Estimated by a model fitted to DFT

According to ML-estimated r²SCAN+rVV10, the Fm$\bar{3}$m ScS(100)/Pnma GdScO$_3$(100) interface (remark: this method failed a lab check: work of separation) has a work of separation (WoS) of 1.24 J/m².

According to ML-estimated r²SCAN+rVV10, the Pm$\bar{3}$m YMg(111)/Fm$\bar{3}$m Th(100) interface has a work of separation (WoS) of 1.81 J/m².

At the ML-estimated r²SCAN+rVV10 level, the P$\bar{4}$m2 Si$_3$Ge(112) [diamond structure (110)]/Pnnm CaBr$_2$(010) interface shows a work of separation (WoS) of 0.57 J/m².

According to ML-estimated r²SCAN+rVV10, the NiSi$_2$(110)/Ni(111) interface (remark: this method has passed no lab check, and failed one on pairs that react) has an interfacial cleavage energy of 4.08 J/m².

At the ML-estimated r²SCAN+rVV10 level, C2/c ZnSiO3(110) on Fd-3m Si(110) shows a work of separation (WoS) of 1.54 J/m².

According to ML-estimated r²SCAN+rVV10, the Pm$\bar{3}$n Nb$_3$Sn(100)/Pm$\bar{3}$n V$_3$Ge(100) interface has a work of separation (WoS) of 3.96 J/m².

According to ML-estimated r²SCAN+rVV10, the Fm$\bar{3}$m InTe(100)/P4$_2$/mnm SnO$_2$(100) interface (remark: this method failed a lab check: work of separation) has a work of separation (WoS) of 0.66 J/m².

At the ML-estimated r²SCAN+rVV10 level, the Fm$\bar{3}$m Ca(100)/Fd$\bar{3}$m LaRh$_2$(111) interface shows a work of separation (WoS) of 1.91 J/m².

According to ML-estimated r²SCAN+rVV10, Pt(111) on V-ended V3Si(111) (A15 structure) (remark: this method has passed no lab check, and failed one on pairs that react) has an interfacial cleavage energy of 5.32 J/m².

According to ML-estimated r²SCAN+rVV10, the Ta-terminated TaB$_2$(0001)/Tl(0001) interface (remark: this method has passed no lab check, and failed one on pairs that react) has an interfacial cleavage energy of 2.25 J/m².

According to ML-estimated r²SCAN+rVV10, Pm-3m NdCd(111) on P63/mmc MoTe2(0001) (remark: this method failed a lab check: work of separation) has a work of separation (WoS) of 1.09 J/m².

At the ML-estimated r²SCAN+rVV10 level, the Fm$\bar{3}$m Pb(100)/Fd$\bar{3}$m LaPt$_2$(100) interface shows a work of separation (WoS) of 1.7 J/m².

At the ML-estimated r²SCAN+rVV10 level, the ZrSi(210)/Mg(0001) interface (remark: this method has passed no lab check, and failed one on pairs that react) shows an interfacial cleavage energy of 1.82 J/m².

According to ML-estimated r²SCAN+rVV10, Pm-3n Mo3Ge(110) on R-3c GaF3(10-14) (remark: this method failed a lab check: work of separation) has a work of separation (WoS) of 1.66 J/m².

At the ML-estimated r²SCAN+rVV10 level, I4/m Nb5Se4(100) on F-43m GaSb(110) (remark: this method failed a lab check: work of separation) shows a work of separation (WoS) of 0.41 J/m².

At the ML-estimated r²SCAN+rVV10 level, the C2/m GaTe(20$\bar{1}$)/F$\bar{4}$3m GaSb(100) interface shows a work of separation (WoS) of 0.21 J/m².